Surrogate-model predictions

surrogate r2SCAN+rVV10 predicts that a film of Pt(111) on Si-terminated Ti₃SiC₂(0001) (remark: this method has passed no lab check, and failed one on pairs that react) has a work of separation W_sep of 4.7 J/m².
surrogate r2SCAN+rVV10 predicts that a film of Ga(010) on Ta₂C(011̄2) (remark: this method has passed no lab check, and failed one on pairs that react) has a work of separation W_sep of 3.48 J/m².
surrogate r2SCAN+rVV10 predicts that Pmc21 AlGaN2(100) [wurtzite (11-20)] on R-3 BaSnF6(10-10) has a work of separation W_sep of 1.87 J/m².
surrogate r2SCAN+rVV10 gives Cmcm FeAl6(001) on P6/mmm YB2(10-11) a work of separation W_sep of 2.64 J/m².
surrogate r2SCAN+rVV10 gives I4/mcm Ta₂Si(112) deposited on Pm3̄m ScAl₃(111) a work of separation W_sep of 3.33 J/m².
surrogate r2SCAN+rVV10 predicts that V(110) on VSi2(0001) (C40 structure) (remark: this method has passed no lab check, and failed one on pairs that react) has a work of separation W_sep of 5.09 J/m².
surrogate r2SCAN+rVV10 predicts that P6₃/mmc VP(101̄0) deposited on Pm3̄m AuZn(100) has a work of separation W_sep of 2.08 J/m².
surrogate r2SCAN+rVV10 predicts that I4̄2m Cu₂ZnGeS₄(001) deposited on Pna2₁ ZnSiN₂(010) has a work of separation W_sep of 1.41 J/m².
surrogate r2SCAN+rVV10 predicts that I4/m Ti₅Se₄(100) deposited on P6/mmm NbAu₂(112̄0) has a work of separation W_sep of 1.84 J/m².
surrogate r2SCAN+rVV10 gives Pm3̄m SmRh(110) deposited on Pm3̄n V₃Ge(100) a work of separation W_sep of 3.29 J/m².
surrogate r2SCAN+rVV10 predicts that C2/m Pt₃Si(101̄) deposited on R3̄m NaInS₂(101̄4) (remark: this method failed a lab check: work of separation) has a work of separation W_sep of 1.02 J/m².
surrogate r2SCAN+rVV10 gives Pm3̄m YPt₃(110) deposited on Fm3̄m PbS(100) (remark: this method failed a lab check: work of separation) a work of separation W_sep of 2.08 J/m².
surrogate r2SCAN+rVV10 gives Fd-3m LaPt2(110) on Pnma LaGaO3(100) (remark: this method failed a lab check: work of separation) a work of separation W_sep of 2.15 J/m².
surrogate r2SCAN+rVV10 predicts that P3̄1c Ti₃O(101̄0) deposited on P6₃/m Ti₃Se₄(101̄0) has a work of separation W_sep of 2.11 J/m².
surrogate r2SCAN+rVV10 gives Al(001) on TiN(001) (rock salt structure) (remark: this method has passed no lab check, and failed one on pairs that react) a work of separation W_sep of 1.35 J/m².
surrogate r2SCAN+rVV10 predicts that P6₄22 TaSi₂(0001) deposited on Pm3̄m RuAl(110) has a work of separation W_sep of 4.86 J/m².